Rough figures, taken from calculations and perturbed at random.

In the case of Se in place of As at the interface of Al0.5Ga0.5As on GaAs(001) (1.56×10¹⁴ per cm²), the E_seg (relative to bulk Al₀.₅Ga₀.₅As) from approximate r²SCAN is about 0.0 eV.
For reference, the approximate r2SCAN with hybrid band edges conduction band offset of Be₂Pr₂O₅ with respect to GaN for amorphous Be2Pr2O5 on GaN (remark: a learned potential made the glass; this method failed a lab check: barrier for electrons; 4f levels left out) is about 1.71 eV.
For Zn diffusing interstitially in β-gallia (C2/m, No. 12, doubly positive), the E_m along [0 1 0] at the approximate r²SCAN level of theory is about 0.75 eV.
Here the valence band offset of Si₀.₃₁₂₅Ge₀.₅₉₃₇₅Sn₀.₀₉₃₇₅ with respect to Ge for a Si₀.₃₁₂₅Ge₀.₅₉₃₇₅Sn₀.₀₉₃₇₅/Ge heterostructure (substrate: Ge(001)) is given by approximate HSE06+SOC as -0.17 eV.
Note on the Ca_Hf-Lu_Hf associate in m-hafnium dioxide (remark: the host may rearrange around Ca_Hf–Lu_Hf(0); the host may rearrange around Ca_Hf–Lu_Hf(-1)): (0/−1) level relative to the valence band maximum with approximate r²SCAN is 0.33 eV.
Entry for the V_O-V_Zr associate in monoclinic zirconium oxide (P2₁/c, No. 14) (remark: v_Zr can rearrange into a lower defect): approximate r²SCAN pair binding energy (positive if bound) for (V_O-V_Zr)′′′ formed from V_O• + V_Zr′′′′ = about 2.04 eV.
The value we adopt for the approximate HSE06 pair binding energy (positive if bound) for neutral defects of the La_Hf-Sr_Hf associate in hafnium zirconate (Pc, No. 7, an ordered alloy) is 0.22 eV.
The table lists the approximate HSE06 E(Si site, 2nd Si₀.₇₅Ge₀.₂₅ atomic layer) − E(main interface site) for substitutional N on Ge or Si sites at the Si₀.₇₅Ge₀.₂₅/Si(001) interface (1.69×10¹⁴ per cm²) (remark: another sort of site lies lower; the alloy is an ordered stand-in; a nearly equal site gives another shift) as -0.1 eV.
The approximate r2SCAN+rVV10 with HSE06 band edges result for the n-type barrier height of the ZrSiO₄(100) (zircon type)/Os(0001) interface is about 2.75 eV.
The short answer is that the approximate r²SCAN segregation energy from bulk Si for Be in place of Ge or Si at the interface of Si0.75Ge0.25 on Si(110) (0.6×10¹⁴ per cm²) (remark: the alloy is an ordered stand-in) is about -0.3 eV.
Approximate HSE06 puts the (−3/−4) level relative to the valence band maximum for the Mg_Ga-V_Ga associate in zincblende gallium(III) phosphide (F-43m, No. 216) (remark: Mg_Ga–v_Ga can rearrange into a lower defect) at about 2.12 eV.
Method: approximate r²SCAN; property: W_sep (unrelaxed); structure: Al₃Sb on an a-HfO₂ substrate (remark: a learned potential made the glass); value: about 1.75 J/m2.
For reference, the approximate HSE06 partition energy in Si₀.₇₅Ge₀.₂₅ relative to Si for substitutional Se on Ge or Si sites at the Si₀.₇₅Ge₀.₂₅/Si(001) interface (1.69×10¹⁴ per cm²) (remark: the alloy is an ordered stand-in) is about -0.2 eV.
Applied to Al on C's site next to a vacancy of C in C (Fd-3m), approximate HSE06 gives the (−1/−2) level relative to the valence band maximum as 2.59 eV.
Within approximate r²SCAN, the (0/−1) level relative to the valence band maximum for the Al_B-B_N associate in hexagonal boron nitride comes to 3.11 eV.
This section concerns WSeTe on WTeS (remark: this method failed a lab check: barrier for holes), whose valence band offset of WTeS with respect to WSeTe in approximate r2SCAN+rVV10 with HSE06 band edges is -1.3 eV.
Next is Br diffusing interstitially in fluorite-type calcium difluoride (Fm-3m, No. 225, singly positive), where approximate HSE06 puts the E_m (3D) at about 1.17 eV.
Result for the Ga_Ti-Ga_Ti associate in rutile (titania) (remark: sensitive to the host's soft mode; Ga_Ti–Ga_Ti can rearrange into a lower defect), approximate HSE06 level, metastable (−1/−2) level's depth below the conduction band minimum: about 3.3 eV.
